Neural-network predictions for possibly hypothetical materials (not calculations).

orthorhombic Mg<sub>3</sub>Sn<sub>4</sub>O<sub>7</sub>(510) (Cmc2<sub>1</sub>) | ML-r2SCAN | E<sub>surf</sub> 0.58 J/m²
orthorhombic ScRhAs(103) (Pnma) | ML-r2SCAN | work function Φ 3.95 eV
Si<sub>26.9</sub>Al<sub>8.5</sub>O<sub>60.7</sub>N<sub>3.9</sub> glass | an ML model of a learned potential | density 2.35 g/cc
tetragonal SrS<sub>3</sub> (P-42<sub>1</sub>m), point defect F<sub>S</sub>, optimal growth conditions for forming the defect | ML-r2SCAN with HSE06 band edges (remark: further charges may be stable) | formation energy (E<sub>F</sub> = E<sub>g</sub>/2) 1.16 eV
ZrSiN (Amm2) | ML-r2SCAN, quasi-harmonic to first order | mean linear thermal expansion coefficient at 300 K from r2SCAN 7.1 ×10⁻⁶ K⁻¹
orthorhombic Ba3GaPS7 (Pnma, orthorhombic) | ML-HSE06 | optical dielectric constant 4.58
cubic Hf<sub>14</sub>TiNi<sub>7</sub>N<sub>9</sub> (I-43m) | ML-r2SCAN | ΔH<sub>f</sub> -1.31 eV/atom
Gd2AlSbO7 (Imma) | ML-r2SCAN (remark: without LO-TO splitting) | top zone-centre optical mode 791 cm^-1
TlYI4 (C2/c) | ML-HSE06 | estimated bandgap 3.38 eV
tetragonal PbWO<sub>4</sub>(001) (I4<sub>1</sub>/a) | ML-r2SCAN+rVV10 | ionization energy 7.29 eV
rhombohedral Sr<sub>3</sub>CoInO<sub>6</sub> (R-3c) | ML-HSE06+D3 | ΔH<sub>f</sub> -2.39 eV/atom
monolayer GaSe on Sn(100) | ML-r2SCAN+rVV10 | unrelaxed interfacial cleavage energy 0.32 J/m²